Estimates for ideal, clean interfaces

cubic YAg(110) deposited on cubic UO3(110) by estimated r²SCAN+rVV10 (remark: this method failed a lab check: work of separation) => work of separation 2.6 J/m²
tetragonal La2BiO2(101) deposited on rhombohedral PtCoO2(0001) by estimated r²SCAN+rVV10 => work of separation 3.3 J/m²
orthorhombic SrNbO3(010) deposited on cubic ThSe(100) by estimated r²SCAN+rVV10 => work of separation 2.3 J/m²
orthorhombic Hf3AlN(010) deposited on cubic Co2MnGe(110) by estimated r²SCAN+rVV10 => work of separation 4.2 J/m²